formula; space group; method; remark; result
C2Ni2Sc3Te12; Pnn2, #34; ML-r²SCAN+rVV10; -; formation energy from the elements -0.49 eV/atom
amorphous Zn56Ge20W17Sn7 oxide; -; ML-r²SCAN+rVV10; a learned potential made the glass; tensile modulus 74 GPa